Surrogate-model predictions

fcc Cu, diffusion of the Fe_Cu-Vac_Cu complex; ML-r²SCAN; migration barrier 0.75 eV
monoclinic HfO2 [#14], nitrogen–nitrogen defect pair (N_O–N_O); surrogate HSE (remark: shallow levels aren't counted); transition level above valence band (+3/+2) 2.03 eV
bixbyite In2O3 [#206], niobium–gallium defect pair (Nb_In–Ga_In); ML-predicted HSE; binding energy (positive if they attract) (Fermi level at the conduction band's bottom) 0.12 eV
rock salt TaC, vacancy-mediated vanadium diffusion on the carbon sublattice; estimated r²SCAN; migration barrier 3.94 eV
m-ZrO2, nitrogen–barium defect pair (N_O–Ba_Zr); surrogate HSE (remark: shallow levels aren't counted); transition level above valence band (0/-1) 2.24 eV
cubic ZnSe, vacancy–germanium defect pair (Vac_Zn–Ge_Zn); ML-estimated HSE; binding energy (positive if they attract) (between neutral defects) 3.24 eV
anatase TiO2 [#141], sodium–nitrogen defect pair (Na_Ti–N_O); ML-estimated HSE; binding energy (positive if they attract) (N_O(+5) + Na_Ti(-3) → N_O–Na_Ti(+2)) 2.14 eV
β-Ga2O3 [C2/m], Fe on Ga's site next to W on Ga's site; ML-HSE (remark: shallow levels aren't counted); transition level above valence band (+3/+2) 1.67 eV
cubic BN [#216], manganese–cadmium defect pair (Mn_B–Cd_B); ML-HSE; binding energy (positive if they attract) (Fermi level at mid-gap) 0.45 eV
rutile SnO2 [#136], titanium–germanium defect pair (Ti_Sn–Ge_Sn); ML-estimated HSE; binding energy (positive if they attract) (between neutral defects) 0.03 eV
wurtzite GaN [P63mc], vacancy of Ga next to interstitial Li; surrogate HSE; binding energy (positive if they attract) (between neutral defects) 3.62 eV
InGaZnO4 [P2/m], Si on Ga's site next to Te on O's site, an ordered alloy; ML-predicted HSE; binding energy (positive if they attract) (between neutral defects) 0 eV
Nb [Im-3m], Zn migration by the vacancy mechanism, bcc, on Nb's site, paired with a vacancy of Nb; surrogate r²SCAN; migration barrier 0.97 eV
corundum (Al2O3), nickel–iron defect pair (Ni_i–Fe_Al); surrogate HSE; binding energy (positive if they attract) (between neutral defects) 1.51 eV
zinc blende GaSb, interstitial zirconium (Zr_i) diffusion, q=+2; ML-predicted HSE; migration barrier 1.53 eV
fcc Al, diffusion of the Ga_Al-Vac_Al complex; ML-r²SCAN; migration barrier 0.85 eV